A fitted model's guesses (not first-principles results)

[ML-r²SCAN with HSE06 band edges] rhombohedral Mg₃V₂O₈ (magnesium orthovanadate) in R3̄m, rhombohedral, substitutional fluorine impurity at the oxygen site (remark: further charges may be stable): (+/0) CTL above the VBM = 2.9 eV